At the ML-r2SCAN+rVV10 level, LuNbO4(110) [C2/c]/Ge(111) [Fd-3m], coincidence cell 3 shows an interfacial dipole of -1.84 eV. According to ML-r2SCAN+rVV10, YIr2(110) [Fd-3m]/Sr2Ta2O7(010) [Cmcm] has an interfacial dipole of 0.67 eV. At the ML-r2SCAN+rVV10 level, CuAl2(101) [I4/mcm]/Si(100) [Fd-3m], coincidence cell 3 shows an interfacial dipole of -0.11 eV. According to ML-r2SCAN+rVV10, CdGeAs2(101) [I-42d]/La2O3(0001) [P-3m1] has an interfacial dipole of 0.82 eV. At the ML-r2SCAN+rVV10 level, PdCoO2(01-15) [R-3m]/CdTe(110) [F-43m] shows an interfacial dipole of 0.30 eV. At the ML-r2SCAN+rVV10 level, K2O(110) [Fm-3m]/Cu2CdGeTe4(110) [I-42m], coincidence cell 2 shows an interfacial dipole of -2.58 eV. At the ML-r2SCAN+rVV10 level, Cu(111) [Fm-3m]/CuBSe2(110) [I-42d] shows an interfacial dipole of 0.48 eV. At the ML-r2SCAN+rVV10 level, I41/amd Sn(101) on F-43m InP(110) shows an interfacial dipole of -0.47 eV. At the ML-r2SCAN+rVV10 level, Zr3GeO8(001) [I-42m]/YBO3(100) [Cmcm] shows an interfacial dipole of 1.49 eV. According to ML-r2SCAN+rVV10, Ca3V2O8(201) [C2/m]/KNdTe2(10-14) [R-3m], coincidence cell 2 has an interfacial dipole of -0.39 eV. According to ML-r2SCAN+rVV10, I4/mmm TiAl3(001) on F-43m TmNiSb(100) has an interfacial dipole of 0.66 eV. According to ML-r2SCAN+rVV10, TiS3(001) [P2_1/m]/HfZrO4(001) [P2_1] [ferroelectric hafnia (100)] has an interfacial dipole of -0.44 eV. According to ML-r2SCAN+rVV10, CaAgP(10-10) [P-62m]/PbTiO3(210) [P4mm] has an interfacial dipole of -0.37 eV. At the ML-r2SCAN+rVV10 level, Ti(0001) [P6_3/mmc]/CdS(11-20) [P6_3mc] shows an interfacial dipole of 0.32 eV. At the ML-r2SCAN+rVV10 level, BiGaO3(001) [Pcca]/NaCl(110) [Fm-3m] shows an interfacial dipole of 0.74 eV. According to ML-r2SCAN+rVV10, Cu2GeTe3(010) [Imm2]/4H SiC(10-10) has an interfacial dipole of -0.22 eV. At the ML-r2SCAN+rVV10 level, CeO2(110) [Fm-3m]/MgGeP2(110) [I-42d] shows an interfacial dipole of -2.02 eV. According to ML-r2SCAN+rVV10, P-3m1 MgI2(0001) on Fd-3m Ge(100) has an interfacial dipole of -0.35 eV. At the ML-r2SCAN+rVV10 level, SrS(100) [Fm-3m]/HfS2(0001) [P-3m1] shows an interfacial dipole of -0.50 eV. At the ML-r2SCAN+rVV10 level, Sb2S3(101) [Pnma]/ZnS(110) [F-43m] shows an interfacial dipole of -0.48 eV. At the ML-r2SCAN+rVV10 level, HfS3(001) [P2_1/m]/CaAl4O7(110) [C2/c] shows an interfacial dipole of -0.62 eV. At the ML-r2SCAN+rVV10 level, Ge(100) [Fd-3m]/SrNb2O6(101) [P2_1/c] shows an interfacial dipole of 0.95 eV. According to ML-r2SCAN+rVV10, Cs2PbCl6(110) [Fm-3m]/InP(110) [F-43m] has an interfacial dipole of 0.83 eV. At the ML-r2SCAN+rVV10 level, Ru(10-11) [P6_3/mmc]/ZnS(110) [F-43m], coincidence cell 2 shows an interfacial dipole of 0.69 eV.